Estimates, from a fitted model

# ML-estimated energy gap [eV]; ML-estimated energy of formation [eV/atom]; ML-estimated melting temperature [K]
Ge4O3Se0.97Te0.03 | 1.84 -1.0 906
AgSb0.46As0.54S2 | 1.90 -0.21 757
Sr3Nb6Si4O26 | 3.75 -3.1 1732
Na2Ta2SnF14 | 5.28 -3.2 690
PbCuTlS3 | 0.94 -0.32 819
Ca0.6Cd0.4CO3 | 5.46 -2.1 1369
Cs2PdGe2Se6 | 1.58 -0.74 885
LiBeAs0.97N0.03 | 1.63 -0.55 1495
Sr2Ni0.78Zn0.22TeO6 | 3.86 -2.3 1834
Tb3RhO7 | 0.96 -3.0 2007
MgBe3O4 (P63mc) | 9.42 -3.1 2279
SrSbNO2 (I4/mcm) | 2.51 -1.7 1228
Cu4PbTe3 | 0.50 -0.17 1018
Pb0.9Sr0.1Se | 0.43 -0.64 1317
SrSnGeSe4 | 1.66 -0.9 1069
Na2AlBO4 | 5.35 -2.7 1471